Output of a DFT surrogate for real and hypothetical materials

1. silver rhodium fluoride (Ag2RhF5) in Cmcm: ML-r2SCAN heat of formation -1.5 eV atom⁻¹
2. Ti2CCl2 contact to WS2 monolayer: ML-r2SCAN+rVV10 with HSE06 band edges (remark: this method failed a lab check) n-type barrier height 0.9 eV
3. gadolinium copper tantalum oxide (Gd7Cu16TaO32) in C2: ML-r2SCAN+U incompressibility 171 GPa
4. monolayer BiOCl on Ti(0001): ML-r2SCAN+rVV10 with HSE06 band edges (remark: this method failed a lab check) n-type barrier height 0.7 eV